Estimated by a model fitted to DFT

compound  space group  system  method  remark  result
SiC  -  +1 state of Ni_C with a neighbouring V_C, 4H  surrogate r2SCAN  -  energy barrier for diffusion (excluding formation) 4.4 eV
rutile TiO2  -  C on O's site next to Fe on Ti's site  estimated HSE06  -  pair binding energy (C_O(-1) + Fe_Ti(-1) → C_O–Fe_Ti(-2)) 0.22 eV
SnO  P4/nmm  Hf atom at an interstitial site with charge +2, tetragonal  estimated r2SCAN  -  migration enthalpy 1.33 eV
InGaZnO4  P2/m  complex of Al substituting for Zn and one Re atom in place of a host Ga atom at nearest-neighbour separation, an ordered alloy  estimated HSE06  shallow levels aren't counted  position of the +2/+1 level above the VBM 2.52 eV
zinc-blende CdTe  F-43m  N_Te-F_i pair  estimated HSE06  shallow levels aren't counted  0/-2 thermodynamic level (from VBM) 0.76 eV
bixbyite Sc2O3  -  Al on Sc's site next to interstitial Co  estimated HSE06  -  binding energy associated with Al_Sc(0) + Co_i(+2) → Al_Sc–Co_i(+2) 0.54 eV
zircon, ZrSiO4  -  Ga in place of one O atom next to substitutional Ta on the Si sublattice  ML-estimated HSE06  shallow levels aren't counted  thermodynamic charge transition level (+2/+1) from the valence band 2.85 eV
monoclinic ZrO2  -  Sr-on-Zr substitution in the first coordination shell of interstitial Ni  estimated HSE06  -  association energy for Sr_Zr(-2) + Ni_i(0) → Sr_Zr–Ni_i(-2) 0.43 eV
β-Ga2O3  -  beryllium on the gallium site paired with an extra, interstitial fluorine atom  surrogate HSE06  -  stabilization energy of the pair in Be_Ga(0) + F_i(0) → Be_Ga–F_i(0) 0.99 eV
CuAu-type InGaAs2  -  first-neighbour pair formed by substitutional As on the Ga site and N on the As sublattice, an ordered alloy  estimated HSE06  -  binding energy associated with As_Ga(0) + N_As(0) → As_Ga–N_As(0) 0.89 eV
α-Al2O3  -  Nb_Al-Co_i pair  ML-predicted HSE06  shallow levels aren't counted  ε(0/-1) measured down from the conduction band edge 1.35 eV
zinc-blende ZnS  -  N-on-S substitution and the Cl-on-S substitution side by side  ML-estimated HSE06  -  fixed-charge binding energy for Cl_S(+1) + N_S(-1) → Cl_S–N_S(0) 0.54 eV
β-Si3N4  P63/m  Al on the Si site paired with Ca at a Si site  surrogate HSE06  shallow levels aren't counted  -2/-3 transition level relative to the CBM (downward) 2.99 eV
rutile GeO2  -  Ni_i defect directly beside Sc occupying one Ge site  ML-predicted HSE06  shallow levels aren't counted  0/-1 thermodynamic level (from VBM) 3.44 eV
bixbyite In2O3  Ia-3  nearest-neighbor pair of Ta replacing an In atom and F replacing an O atom  ML-HSE06  -  binding energy in the neutral charge state -0.84 eV
Y3Al5O12  Ia-3d  interstitially diffusing Ca in charge state +2, garnet  ML-estimated r2SCAN  -  migration barrier 0.91 eV
diamond cubic Si  Fd-3m  Mo occupying one Si site directly beside Mg substituting for Si  estimated HSE06  -  binding energy of the complex formed via Mg_Si(-1) + Mo_Si(+1) → Mg_Si–Mo_Si(0) 2.22 eV
cubic diamond (C)  -  complex of a Mg_C substitution and interstitial Ni  estimated HSE06  shallow levels aren't counted  (0/-1) level measured from the valence band maximum 2.91 eV
wurtzite GaN  P63mc  nearest-neighbour configuration of Si at a site normally held by Ga and one As atom in place of a host Ga atom  surrogate HSE06  -  binding energy at E_F = the conduction band's bottom 0.24 eV
2H-WSe2  P63/mmc  Br on Se's site next to Ta on W's site  surrogate HSE06  -  binding energy for E_F pinned at the valence band's top 0.58 eV
zinc-blende SiGe  F-43m  As at a site normally held by Si as a nearest neighbour of one Ni atom in an interstitial position, an ordered alloy  estimated HSE06  -  binding energy (positive if they attract) (As_Si(+1) + Ni_i(0) + e⁻ → As_Si–Ni_i(0)) 0.08 eV
wurtzite AlN  -  Sn_Al substitution beside Sc substituting for Al  estimated HSE06  shallow levels aren't counted  thermodynamic charge transition level (+1/-1) from the valence band 4.36 eV
alpha-quartz SiO2  P3221  first-neighbour pair formed by O at a site normally held by Si and substitutional Zn on the Si site  ML-predicted HSE06  -  binding energy (positive if they attract) (Fermi level at mid-gap) 1.09 eV
CoSi2  Fm-3m  vacancy-mediated Pt diffusion, fluorite-type, on Si's site, paired with a vacancy of Si  ML-r2SCAN  -  migration barrier 2.16 eV
MgO  -  Br_O-V_O pair [+1], rock-salt  ML-r2SCAN  -  migration energy 4.47 eV
hexagonal La2O3  -  nearest-neighbor pair of substitutional C on the La sublattice and substitutional Al on the La sublattice  ML-estimated HSE06  -  binding energy of the pair in charge state +5 0.27 eV
tungstenite (WS2)  P63/mmc  complex of Cl occupying one S site and substitutional Mg on the W site at nearest-neighbour separation  surrogate HSE06  -  association energy for Cl_S(+1) + Mg_W(-3) → Cl_S–Mg_W(-2) 2.2 eV
cubic BAs  -  nearest-neighbour pair of Cu at a site normally held by B and one P atom in place of a host B atom  ML-predicted HSE06  shallow levels aren't counted  ε(0/-1) − E_V 1.68 eV
Hf0.5Zr0.5O2 in hafnia's polar orthorhombic form, with Hf and Zr in alternate (001) planes  -  1NN complex of La at a site normally held by Zr with the K-on-Zr substitution  surrogate HSE06  -  complex binding energy, K_Zr(-1) + La_Zr(-1) → K_Zr–La_Zr(-2) 0.08 eV
CaF2  Fm-3m  migration of interstitial Sr, fluorite-type, charge +2  surrogate r2SCAN  -  activation energy for migration 2.6 eV
TaN  -  substitutional W on the N sublattice diffusing with a N vacancy, WC-type  estimated r2SCAN  -  migration energy 4.93 eV
ZnO  -  As(i) in charge state +5, wurtzite  surrogate r2SCAN  -  migration enthalpy 1.98 eV